Estimates, from a fitted model

Figure 3. Structure of HfOsGa2, whose ML-estimated polycrystalline Poisson's ratio is 0.26.

orthorhombic Cu0.01Bi1.6In0.4S3 (Pnma), ML-estimated phonon thermal conductivity: 0.92 W/(m K) (RT)

# ML-estimated heat conductivity of BiLiSe2: 0.83 W/(m K)

Sr3Sc2Co6Te9O30 is characterized by an ML-estimated refractive index of 2.0.

The accepted ML-estimated formation enthalpy of Eu2MnPCl3 is -2.04 eV per atom.

ONi(CN)4 features an ML-estimated band-gap energy of 4.35 eV.

ZrNiBi    ML-estimated thermal conductivity κ    17 W m⁻¹ K⁻¹

Inset: AlN0.94Sb0.06; ML-estimated energy gap = 4.01 eV.

Specification: ML-estimated mean atomic volume of ErSb2, 27 Å³ per atom

So the ML-estimated volume per atom of K3VF6 is 16.7 Å³.

ML-estimated shear modulus of AlNi2C is 62 GPa at RT.

The standard ML-estimated enthalpy of formation of Li0.282Na0.658MnO2 is -2.09 eV atom⁻¹.

The ML-estimated band gap of Na3AlAs2 is 1.14 electron volts.

Inset: Li2SnI6; ML-estimated E_g = 1.49 electron volts.